Estimates, from a fitted model

# ML-estimated static dielectric constant ε(0); ML-estimated enthalpy of formation ΔH_f [eV/at.]; ML-estimated incompressibility [gigapascals]; ML-estimated modulus of elasticity [GPa]; ML-estimated atomic volume [Å³]
Ba2Zn2Sb2S: 20 -1.05 41 60 28.8
SrSbNO2: 14 -1.69 61 87 16.18
TiAsOF7: 6.3 -2.71 17 37.8 14.12
Mn0.96Fe0.04S: 13 -1.00 61 65 19.67
Na6Fe2S5: 10 -1.14 32 39.4 21.5
O3Tm0.05Yb1.95: 14 -3.77 150 172 14.17
NaNdNb2O7: 44 -3.06 100 143 13.21
MgHBrO4: 6.0 -1.06 37 59 12.57
NdCl3O9: 6.8 -0.75 32 36.3 14.81
SrMnCl4 (space group P21/c): 7.4 -2.18 30 30.8 25.9
BaFe2N2O7: 11 -1.35 59 65 12.99
AgTa0.25Nb0.75O3 (space group Pbcm, orthorhombic): 250 -2.11 140 152 12.24
CaZrAl2HgS7: 17 -1.45 43 56 22.6
CaGe2(BO4)2: 8.0 -2.53 100 146 10.99
Yb2Te4SeO14: 14 -1.82 52 76 14.88
EuCo3F8: 6.7 -2.82 80 83 12.75
CeTe0.4875S1.4625: 19 -2.03 67 81 24.9
BiAlSeO6: 25 -1.68 140 174 11.91
YbZrTaO6: 23 -3.59 160 215 12.18
Cl0.96I0.04: 3.9 -0.13 7.2 10.3 28.5
Gd2Cu8Ag2P6O27: 10 -2.02 110 116 11.57
Sr2CuSi2Ge4O15: 8 -2.45 80 97 13.47
Bi0.22Y0.78VO4: 17 -2.90 130 118 13.53
Eu2Ag2P2SeO12: 11 -2.21 100 90 13.07